Task: estimate the ML-r²SCAN+U result for CsAg2CoV2O8 (Pma2) (T = 300 K).
Answer: median heat-carrier speed 1.65 km/s

Q: What does ML-r²SCAN+U give for Hg4VF10 (C2/m) (at 300 K)?
A: The median heat-carrier speed is 1.48 km/s.